Approximate values from a learned model for known or invented materials:

We ran an ML model of a dielectric-dependent hybrid with spin–orbit coupling on K0.5Ag0.5Ta0.5Nb0.5O3/YLuO3 on KTa0.25Sb0.75O3(001) (remark: this method failed a lab check) and found that its electron barrier from the first layer into the second is 3.5 eV.

When trigonal BeF2 (10-10)/hexagonal Li3As (10-11) is calculated with ML-r²SCAN+rVV10 (remark: this method failed a lab check), the work of separation is 1.3 J/m².

When the Cs2Tm3BiSb4Au4 (21-30) surface (space group R-3, No. 148) is calculated with ML-DFT-r2SCAN (remark: 4f levels left out), the ionization energy is 3.6 eV.

When Al0.8125Ga0.1875As0.8125Sb0.1875/In0.3125Ga0.6875As0.9375P0.0625 grown on In0.1875Al0.8125As(001) is calculated with ML-HSE06 with spin–orbit coupling (remark: this method failed a lab check), the electron barrier from the first layer into the second is -0.6 eV.

We ran ML-DFT-HSE06 on VAlZnO5 (space group Pnma, No. 62) and found that its estimated band gap is 4.3 eV.

We ran ML-DFT-r2SCAN on RhPb2 deposited on diamond (110) and found that its interface energy is 4.4 J/m².

When Co16Ga6Al9S (space group Pmn2_1, No. 31) is calculated with ML-DFT-HSE06, the estimated band gap is 0.0 eV.

When orthorhombic KAuO2 (010) on top of SiO2 (001) (P4_12_12) is calculated with ML-r²SCAN+rVV10 with HSE06 band edges, the valence offset (film less substrate) is 3.0 eV.

We ran ML-DFT-r2SCAN on ZrHfBa3Te4O15 (space group Cm, No. 8) and found that its electronic permittivity is 4.0.

We ran ML-DFT-r2SCAN on SrPdIrV (space group F-43m, No. 216) and found that its formation energy is -0.2 eV per atom.

When Na3NbS4 (space group Fdd2) is calculated with ML-DFT-r2SCAN, the shear modulus is 11 GPa.

We ran ML-r²SCAN+U on Ba3Lu5O12 (space group I2_13, No. 199) and found that its shear modulus is 49 GPa.